Machine-learning estimates, not calculations

- film of Zr2Ni(211) on Ba2NF(01-12): ML-estimated r2SCAN+rVV10 (remark: this method failed a lab check: work of separation) work per unit area to separate the interface into two free surfaces 0.98 J m-2
- I41/amd Sn(100) on Pbcn Mo2C(010): ML-estimated r2SCAN+rVV10 work per unit area to separate the interface into two free surfaces 2.72 J m-2
- film of PdHg(110) on GaP(110): ML-estimated r2SCAN+rVV10 (remark: this method failed a lab check: work of separation) work per unit area to separate the interface into two free surfaces 1.21 J m-2
- film of Ni3N(0001) on NbSi2(0001): ML-estimated r2SCAN+rVV10 work per unit area to separate the interface into two free surfaces 4.84 J m-2
- film of Pt2Si(101) on BaBr2(100): ML-estimated r2SCAN+rVV10 (remark: this method failed a lab check: work of separation) work per unit area to separate the interface into two free surfaces 0.53 J m-2
- Pmn21 Cu2MgSiS4(010) on P63/m AcCl3(10-10): ML-estimated r2SCAN+rVV10 work per unit area to separate the interface into two free surfaces 0.27 J m-2
- CuZn(110) on a Li2O(110) substrate: ML-estimated r2SCAN+rVV10 (remark: this method failed a lab check: a work of adhesion's change between two substrates) reversible work per unit area to separate the interface into two free surfaces 1.06 J m-2
- film of SrMg(111) on MoSe2(0001): ML-estimated r2SCAN+rVV10 (remark: this method failed a lab check: work of separation) work per unit area to separate the interface into two free surfaces 0.94 J m-2
- film of Nb5Ge3(110) on rhombohedral Al2O3(01-12): ML-estimated r2SCAN+rVV10 (remark: this method failed a lab check: work of separation) work per unit area to separate the interface into two free surfaces 1.64 J m-2
- Fd-3m C(110) on Pm-3m BaSnO3(110): ML-estimated r2SCAN+rVV10 work per unit area to separate the interface into two free surfaces 2.39 J m-2
- film of CoSn(10-10) on PaOBr3(10-1): ML-estimated r2SCAN+rVV10 (remark: this method failed a lab check: work of separation) work per unit area to separate the interface into two free surfaces 0.66 J m-2
- film of PdCu3(111) on AlSb(100): ML-estimated r2SCAN+rVV10 (remark: this method failed a lab check: work of separation) work per unit area to separate the interface into two free surfaces 1.96 J m-2